Surrogate-model predictions

P63/mmc AlTi4N3(0001) on Imm2 Cu2GeTe3(101)
functional: ML-estimated r2SCAN+rVV10
work of separation: 3.1 J/m^2